Properties predicted by machine learning for materials that may not exist (not calculations)

an ML model of the study of a defect (r2SCAN, against HSE06's band edges) gives O vacancy in Ca(OH)2 (space group P-3m1) (remark: further charges may be stable) a mid-gap defect formation energy in the most favourable chemical-potential limit of 1.58 eV.
ML-r2SCAN+rVV10 predicts that MgSe2(100) [Pa-3] with a KNdTe2(0001) [R-3m] overlayer (remark: this method failed a lab check) has an ideal work of separation of 0.27 J m-2.